Surrogate-model predictions

P6/mmm tantalum diboride (10-12)/F-43m beryllium selenide (110) interface by estimated r2SCAN+rVV10 (remark: this method failed a lab check: work of separation) → work of separation per unit area 1.24 J/m2
Pm-3n trimolybdenum silicide (100)/P6/mmm zirconium diboride (10-11) interface by estimated r2SCAN+rVV10 → work of separation per unit area 3.7 J/m2